Surrogate-model predictions

{"compound": "cubic Yb(111) on rhombohedral CuAlO2(11-20)", "method": "ML-r2SCAN+rVV10", "remark": "this method failed a lab check: work of separation", "work of separation (WoS) [J m-2]": 1.46}
{"compound": "cubic NbC(100) on face-centered cubic Pb(100)", "method": "ML-r2SCAN+rVV10", "work of separation (WoS) [J m-2]": 0.94}
{"compound": "face-centered cubic Rh(111) on antifluorite K2Te(111)", "method": "ML-r2SCAN+rVV10", "remark": "this method failed a lab check: work of separation", "work of separation (WoS) [J m-2]": 1.11}
{"compound": "P21/m ZrTe3(001) on R-3m RbTbS2(10-14)", "method": "ML-r2SCAN+rVV10", "remark": "this method failed a lab check: work of separation", "work of separation (WoS) [J m-2]": 0.32}
{"compound": "Cu(001) on ZrSi(210) (FeB structure)", "method": "ML-r2SCAN+rVV10", "remark": "this method has passed no lab check, and failed one on pairs that react", "interfacial cleavage energy [J m-2]": 3.04}
{"compound": "Pnma Ru2Si(100) on P6422 TaSi2(0001)", "method": "ML-r2SCAN+rVV10", "work of separation (WoS) [J m-2]": 5.34}
{"compound": "P63/mmc Dy(10-11) on P21/c Co2Al9(101)", "method": "ML-r2SCAN+rVV10", "work of separation (WoS) [J m-2]": 2.93}
{"compound": "delafossite PtCoO2(0001) on body-centered cubic Li(100)", "method": "ML-r2SCAN+rVV10", "work of separation (WoS) [J m-2]": 5.2}